# A fitted model's guesses for real and hypothetical materials (not first-principles results)

crystal & symmetry & system & functional & remark & result \\
\hline
F-43m InP(100) on I-42d AgGaS2(101) & - & - & ML-r2SCAN+rVV10 & this method failed a lab check & work of separation (WoS) 1.04 J/m2 \\
glassy Ge–As–Se (16 at.% Ge, 24 at.% As and 60 at.% Se) & - & - & ML-r2SCAN+rVV10 & a learned potential made the glass & formation energy -0.11 eV/atom \\
glassy Ta0.61Ti0.29Bi0.1Ox & - & - & ML-r2SCAN with HSE06's shift & a learned potential made the glass; this method failed a lab check & predicted Tauc optical gap 4.24 eV \\
largely disordered Tl3Ir on amorphous ZrO2 & - & - & ML-DFT (r2SCAN) & a learned potential made the glass; this method failed a lab check & EWF 3.94 eV \\
glassy Ge0.48Al0.38Ba0.14Ox & - & - & ML-r2SCAN+rVV10 & a learned potential made the glass & formation energy -2.48 eV/atom \\
Ca2Sc2O5 & P21/m & - & ML-r2SCAN, quasi-harmonic to first order & - & mean linear thermal expansion coefficient at 300 K from r2SCAN 9.8 ×10⁻⁶ K⁻¹ \\
glassy Zr0.56Ti0.38Y0.06Ox & - & - & ML-DFT (r2SCAN) & a learned potential made the glass & static relative permittivity εr 25.4 \\
perovskite LaRhO3(110)/ferroelectric orthorhombic HfO2(100) heterostructure & - & - & ML-r2SCAN+rVV10 with HSE06 band edges & - & Ev(LaRhO3) - Ev(HfO2) 2.13 eV \\
Sc3WN4 & Pm-3m & - & ML-DFT (r2SCAN) & - & Drude plasma frequency calculated with r2SCAN 5.33 eV \\
RbDySe2 & P63/mmc & (0001) surface & ML-r2SCAN+rVV10 & 4f levels left out & ionization potential (IP) 1.72 eV \\
tetragonal BaNiAuP & #129 & - & ML-DFT (r2SCAN) & - & formation energy -0.80 eV/atom \\
tetragonal Ti5SiSb2 & #140 & (110) slab & ML-DFT (r2SCAN) & - & E_ads of CH3 (r2SCAN) -0.43 eV \\
triclinic Sr3AlWN5 & #2 & - & ML-DFT (r2SCAN) & - & bulk modulus K 88 GPa \\
tetragonal SrTmAl2Cu3S7 & #82 & (100) slab, from the bulk band edges & ML-hybrid DFT (HSE06) & 4f levels left out & ionization potential (IP) 6.15 eV \\
Ba2LaMgTi2Nb20 & I4mm & - & ML-DFT (r2SCAN) & - & formation energy 0.08 eV/atom \\
tetragonal Y5Cu2Pt & #140 & - & ML-DFT (r2SCAN) & - & Drude plasma energy ħΩ_p 2.16 eV \\
Os(0001) in contact with C(001) (diamond structure) & - & - & ML-r2SCAN+rVV10 & this method failed a lab check & interfacial cleavage energy 4.15 J/m2 \\
In0.1875Ga0.8125Sb/In0.875Al0.125As0.8125Sb0.1875 heterojunction on a (001) GaSb substrate & - & - & ML-HSE06 with spin–orbit coupling & this method failed a lab check & Ev(In0.1875Ga0.8125Sb) - Ev(In0.875Al0.125As0.8125Sb0.1875) 0.53 eV \\
Y2ZnS4 thiospinel & - & - & ML-DFT (r2SCAN) & - & bulk modulus K 72 GPa \\
cubic Ge(100) with a tetragonal MoSi2(110) overlayer & - & - & ML-r2SCAN+rVV10 & this method failed a lab check & work of separation (WoS) 2.01 J/m2 \\
cubic Sr4Zn3Si20 & #223 & - & ML-DFT (r2SCAN) & - & formation energy -0.17 eV/atom \\
monoclinic Hf5ZrC3 & #12 & (10-1) slab & ML-DFT (r2SCAN) & - & E_surf 2.28 J/m2 \\
monoclinic Na3InF12 & #11 & - & ML-DFT (r2SCAN) & without LO-TO splitting & maximum zone-center phonon frequency (no LO-TO splitting) 681 cm-1 \\
orthorhombic Ru3HgO & #63 & (110) slab & ML-DFT (r2SCAN) & - & work function φ 4.70 eV \\